compound, functional, remark, work of separation [J/m²]
Mo3Ge (100) (Pm-3n)/NdSe (100) (Fm-3m), ML-r²SCAN+rVV10, this method failed a lab check, 1.99